This document contains no calculations or measurements, only machine-learned estimates of what each named method would give. Some random noise has been added.

Q: What is the surrogate HSE06 binding energy (drop in energy from two distant neutral defects to one neutral pair) for the centre in Cu2O resulting from the capture of an extra Cr atom between lattice sites by an empty O lattice site? A: about 1.2 eV.
Surrogate HSE06 pair dissociation energy (energy needed to split the neutral pair into isolated neutral defects) for a pair of adjacent defects in In0.5Ga0.5As, with In and Ga in alternate (001) planes (the real alloy is mostly random) comprising an empty Ga lattice site and Sb at a site normally held by As: 0.73 eV.
We consider anatase TiO2 with Si substituting for O sitting right next to the Si_O substitutional defect, for which the surrogate HSE06 defect-pair binding energy (all species neutral, positive for attraction) is -3.0 eV.
We report the surrogate HSE06 defect-pair binding energy for H substituting for O next to substitutional Re on the Zr site in ZrO2 (remark: all defects neutral) as 0.7 eV.
Checked the surrogate HSE06 binding energy for Cl on the O sublattice in the first coordination shell of substitutional S on the O site in Y2O3 (remark: all defects neutral) and got about -0.1 eV.
The value we adopt for the surrogate HSE06 defect binding energy (pair and separate parts all uncharged, positive means bound) of Ge on the Sr sublattice paired with C on the O sublattice at nearest-neighbour distance in SrTiO3 is about 2.48 eV.
The binding energy (drop in energy from two distant neutral defects to one neutral pair) for the 1NN complex of a single C atom replacing P with the Zr interstitial in zinc-blende GaP, according to surrogate HSE06, is about 2.4 eV.
For the binding energy (drop in energy from two distant neutral defects to one neutral pair) of a single Ta interstitial and the Se-on-C substitution on neighbouring sites in 3C-SiC, surrogate HSE06 yields -0.4 eV.
Q: What is the surrogate HSE06 pair stabilization energy (energy saved by combining two neutral defects into a neutral complex) for substitutional Pd on the Cu site directly beside Pt at an interstitial site in Cu2O? A: 1.0 eV.
At the surrogate HSE06 level, the pair binding strength (energy by which the neutral pair lies below its separate neutral constituents) for the first-neighbour pair formed by one Se atom in place of a host O atom and one Nb atom in an interstitial position in In2O3 is 0.2 eV.
The surrogate HSE06 data give the complex binding energy (sum of the two neutral formation energies minus that of the neutral pair) for N substituting for O in the first coordination shell of interstitial Co in rock-salt MgO as about 4.0 eV.
Within the surrogate HSE06 approximation, the neutral-state binding energy for 4H-SiC containing a single Li atom replacing Si and the C_i defect as nearest neighbours takes the value 3.50 eV.
The entry for one Cl atom in an interstitial position immediately neighbouring an interstitial Au atom in Cu2O records the surrogate HSE06 binding energy (energy released when two neutral defects form a neutral pair) as 1.45 eV.
